Formula & Symmetry & System & Functional & Phonon thermal conductivity of the isotopically pure crystal [W m⁻¹ K⁻¹] \\
\hline
SnGe$_{2}$S$_{3}$ & Pnma & 300 K & ML-r2SCAN+rVV10 & 2.46 \\